crystal; space group; system; theory; remark; result
CsBr; No. 186; (10-10) slab; ML-r²SCAN; -; ionization energy 5.70 eV
Ta3Te; No. 11; (121) slab; ML-BEEF-vdW, on RPBE's structures; -; O adsorption energy (BEEF-vdW) -1.82 eV
CsNa2ScCl6; C2; -; ML-r2SCAN+rVV10; -; CBM effective mass 17.4 m0
crystalline Ta3NbC4/Al2O3; -; -; ML-r²SCAN; a learned potential made the glass; ideal work of separation with unrelaxed surfaces 1.33 J m⁻²
Si(111)/Hf2Au interface, with Ir segregated at the interface; -; -; ML-r²SCAN; -; interface energy -0.22 J m⁻²
HfGeSe; No. 129; -; ML-r²SCAN; -; electrical resistivity at 300 K 20.4 μΩ·cm
interface of LaScO3 with K0.5Ag0.5TaO3 on a (001) PbSn0.75Ti0.25O3 substrate; -; -; an ML model of a dielectric-dependent hybrid with spin–orbit coupling; this method failed a lab check; conduction band offset of K0.5Ag0.5TaO3 with respect to LaScO3 -2.41 eV
amorphous SiO2-Al2O3-P2O5 (30.2 mol% Al2O3 and 4 mol% P2O5, balance SiO2); -; -; ML-r2SCAN+rVV10; a learned potential made the glass; energy of formation from the elements -3.00 eV per atom